{"compound": "Cr2GeO5", "space_group": "P41", "method": "ML-r2SCAN+U", "formation energy per atom [eV/atom]": -2.16}
{"compound": "Fe3CrPt4", "space_group": "Pmma", "method": "ML-r2SCAN", "formation energy per atom [eV/atom]": -0.34}